Machine-learning estimates, not calculations

crystal & symmetry & system & method & remark & result \\
\hline
3C-SiC & F-43m & B on C's site next to Mg on C's site & estimated hybrid DFT (HSE06) & shallow levels aren't counted & (+/0) CTL above the VBM 1.05 eV \\
monoclinic HfO2 & P21/c & La on Hf's site next to Te on O's site & ML-hybrid DFT (HSE06) & - & binding energy (Fermi level at the host's own trapped hole's level, positive means attraction) 0.78 eV \\
diamond cubic silicon & Fd3̄m, #227 & pair made of a substitutional fluorine impurity and the silicon self-interstitial & ML-hybrid DFT (HSE06) & - & binding energy (Fermi energy at the conduction band edge, positive means attraction) 4.28 eV \\